Within ML-r2SCAN and r2SCAN+rVV10, CdZn4Te5 (P3m1) is found to have a static relative permittivity of 10.1.

C8H10CoN4O6S2 (P-1) was studied in ML-r2SCAN+rVV10 and HSE06, where its static relative permittivity equals 4.77.

BeGeSi2As2 (Cmc2_1) was studied in ML-r2SCANh, where its static relative permittivity equals 11.3.

Within ML-r2SCAN and HSE06, Bi3ScO6 (Cmc2_1) is found to have a static relative permittivity of 37.8.

Within ML-r²SCAN, YWO4I (P-1) is found to have a static relative permittivity of 9.9.

Within ML-r2SCAN+U and HSE06, CaTe6O13 (R-3) is found to have a static relative permittivity of 26.7.

Within ML-HSEsol, Ac2H2TeSe (P-3m1) is found to have a static relative permittivity of 15.1.

Within ML-r2SCAN and r2SCAN+rVV10, ZnGa2Te2Se2 (C2) is found to have a static relative permittivity of 10.8.